The standard ML-estimated modulus of rigidity of Ti2CSe is 106 GPa.
Co23Zn6 is associated with an ML-estimated shear modulus μ of 60 GPa.
Ta4CrSb3O16 (room temperature) — ML-estimated shear modulus: 54 GPa